an ML model of a learned potential predicts that a-Ge₂₄.₈Sc₆.₅Ta₂.₇O₆₆ has a density (d) of 3.82 g/cm³. ML-DFT-r2SCAN predicts that a neutral Pt vacancy in Au2Pt5B4 [Fmmm] (Pt-rich) has a ΔEf of 1.53 eV. ML-DFT-r2SCAN predicts that the (110) surface of Ta2Pt3 [Cmcm] has a work function of 4.73 eV. ML-r2SCAN+rVV10 gives a Tl(0001)/LiAlO₂(100) stack (remark: this method failed a lab check) a work of separation of 0.35 J/m². ML-r2SCAN+rVV10 with HSE06 band edges gives P63/mmc Zr3Al3C5(0001) on F-43m GaN(110) (remark: this method failed a lab check) an n-type Schottky barrier of 0.78 eV. ML-r2SCAN+rVV10 with HSE06 band edges predicts that the tetragonal LaOBr(001)/tetragonal Ba₂SnO₄(001) heterojunction has a valence band offset Ev(LaOBr) − Ev(Ba₂SnO₄) of -2.65 eV. ML-DFT-r2SCAN gives FeIr₂Au₂Zr [#99] a shear elastic modulus of 60 GPa. ML-r2SCAN+rVV10 predicts that Al₂VTe₂S₂ [#1] has a hole effective mass of 5.1 m₀. ML-DFT-r2SCAN predicts that a CoIrBe₂(111) slab [#225] has a work function of 4.56 eV. ML-DFT-r2SCAN gives a crystalline WN gate on amorphous ZrO₂, interfacial oxygen 4.5 nm⁻² (remark: a learned potential made the glass; this method failed a lab check) an eWF of 4.56 eV. ML-DFT-r2SCAN predicts that an amorphous SiO₂–HfO₂ dielectric stack incorporating a layer of Na–Pr–O with cation fractions of 75% Na and 25% Pr (remark: a learned potential made the glass; this method failed a lab check; the HfO2 is largely crystalline) has a ΔVth of -1.386 V. ML-r2SCAN+rVV10 predicts that an Al(001)/IrSi(011) stack (remark: this method failed a lab check) has a work of separation of 2.68 J/m². ML-r2SCAN+rVV10 with HSE06 band edges gives monolayer BiOCl on Pt(100) (remark: this method failed a lab check) an n-type Schottky barrier of 0.16 eV. ML-r2SCAN+rVV10 gives KAgBr₂ [#12] an electron effective mass of 0.38 m₀. ML-DFT-HSE06 predicts that a Ba₂TiSe₄(101̄) slab [#11] (from the bulk band edges) has an E_vac − E_VBM of 4.76 eV. ML-r2SCAN, quasi-harmonic to first order predicts that Mg4ZnS5 [Pc] has a r2SCAN-calculated average linear thermal expansivity at T = 300 K of 5.8 ×10⁻⁶ K⁻¹. ML-r2SCAN+rVV10 gives amorphous Zn11Se82S5Si2 (remark: a learned potential made the glass) an E_form of -0.07 eV per atom. ML-r2SCAN+rVV10 with HSE06 band edges predicts that a Cr(110)/SrO(001) stack has an n-type Schottky barrier of 1.60 eV. ML-DFT-r2SCAN gives a Be₂GaGeSiN₅(150) slab [#21] a surface energy γ of 2.49 J/m². ML-r2SCAN+rVV10, quasi-harmonic to first order gives Li₄CuSi₆SbAs₆ [#15] a r2SCAN-calculated average linear thermal expansivity at T = 300 K of 12.5 ×10⁻⁶ K⁻¹. ML-DFT-r2SCAN predicts that an amorphous SiO₂–HfO₂ dielectric stack incorporating a layer of Ta–Tl–O with cation fractions of 50% Ta and 50% Tl (remark: a learned potential made the glass; this method failed a lab check; the HfO2 is largely crystalline) has a ΔVth of -0.667 V. ML-DFT-HSE06 gives RbNaCo2O4 [P31] a high-frequency dielectric constant of 3.68. an ML model of a learned potential gives a-GeSiTeS (atomic ratio Ge:Si:Te:S = 17:4:59:20) a density (d) of 4.64 g/cm³. ML-r2SCAN+rVV10 gives BL ThTe₃ (remark: this method failed a lab check) a work of separation of 0.294 J/m².